Learned estimates of DFT results for materials that may not exist (not calculations):

According to ML-r2SCAN+U, orthorhombic Cu1 O4 Tc1 (Pna2_1) has a CBM effective mass of 3 m0.